Surrogate-model predictions

formula & case & method & complex binding energy (positive if bound) for (C_Si-Re_Si)^{•} formed from C_Si^{×} + Re_Si^{•} [eV] \\
\hline
diamond cubic Si & substitutional C atom adjacent to a substitutional Re atom & ML-HSE06 & 0.4 \\